Estimates for ideal, clean interfaces

According to ML-r2SCAN+rVV10, Bi₂OS₂(001) [P4/nmm] with a HgPo(100) [Fm3̄m] overlayer (remark: this method failed a lab check: work of separation) has an interface separation energy of 0.41 J/m^2. According to ML-r2SCAN+rVV10, HfO₂(100) [P4₂/nmc] with an Os(101̄1) [P6₃/mmc] overlayer (remark: this method failed a lab check: work of separation) has an interface separation energy of 2.32 J/m^2. According to ML-r2SCAN+rVV10, Zn₂SnO₄(001) [Imma] [spinel (100)] with a CdZnTe₂(112) [P4̄m2] [zincblende (110)] overlayer has an interface separation energy of 0.8 J/m^2. At the ML-r2SCAN+rVV10 level, P6/mmm YSi2(10-11) on Fm-3m PaAs(100) shows an interface separation energy of 1.41 J/m^2. At the ML-r2SCAN+rVV10 level, LaCuO₃(011̄2) [R3̄c] with a Tc(0001) [P6₃/mmc] overlayer shows an interface separation energy of 4.82 J/m^2. According to ML-r2SCAN+rVV10, Al(110) [Fm3̄m] with a LaPd₃(111) [Pm3̄m] overlayer has an interface separation energy of 2.71 J/m^2. According to ML-r2SCAN+rVV10, Fm-3m Cu(100) on R-3 BaSnF6(10-10) (remark: this method failed a lab check: work of separation) has an interface separation energy of 0.38 J/m^2. At the ML-r2SCAN+rVV10 level, R-3 CaSnO3(0001) on Pnma LaCrO3(110) shows an interface separation energy of 1.65 J/m^2.